Rough figures, taken from calculations and perturbed at random

When a nearest-neighbor pair of Si replacing an Al atom and a Si_Al substitution in θ-Al2O3 (C2/m) is calculated with approximate HSE06, the distance of the 0/-2 level below the conduction band is 0.36 eV.

When a complex of Si substituting for Hf and one Si atom in place of a host Hf atom at nearest-neighbour separation in hafnon, HfSiO4 is calculated with approximate HSE06, the +2/+1 charge-state transition energy above the VBM is 0.8 eV.